Estimated by a model fitted to DFT

ordered Hf0.5Zr0.5O2 (#7), pair made of a substitutional Al impurity at the Hf site and a Mn interstitial, an ordered alloy by ML-estimated DFT-HSE06 (remark: shallow levels aren't counted) => (+3/+2) triple donor level above the valence band 1.99 eV
wurtzite ZnO, pair made of a Li interstitial and a Li interstitial by ML-estimated DFT-HSE06 => pair binding energy (neutral pair from neutral constituents, positive if bound) -0.32 eV
4H-SiC, pair made of a substitutional Cl impurity at the C site and a substitutional O impurity at the C site by ML-predicted DFT-HSE06 (remark: shallow levels aren't counted) => (+2/+1) double donor level above the valence band 2.06 eV
zincblende BN, pair made of a substitutional Si impurity at the B site and a substitutional Ta impurity at the B site by ML-predicted DFT-HSE06 => pair binding energy (Si_B[-1] + Ta_B[-1] → (Si_B–Ta_B)[-2], positive if bound) 1.89 eV
monoclinic HfO2 (P21/c), Si on O's site next to a vacancy of O by surrogate DFT-HSE06 => pair binding energy (Si_O[-2] + V_O[-1] → (Si_O–V_O)[-3], positive if bound) 0.4 eV
c-Si, pair made of a substitutional Ag dopant and a substitutional Mg dopant by ML-estimated DFT-HSE06 => pair binding energy (Fermi energy at mid-gap, positive if bound) 1.93 eV
BeO (P63mc), C migration by the vacancy mechanism, wurtzite, on O's site, paired with a vacancy of O, charge +2 by ML-estimated DFT-HSE06 => migration barrier 2.76 eV
theta-Al2O3, pair made of a substitutional Nb impurity at the Al site and a Fe interstitial by estimated DFT-HSE06 (remark: shallow levels aren't counted) => (+2/+1) double donor level below the conduction band 2.98 eV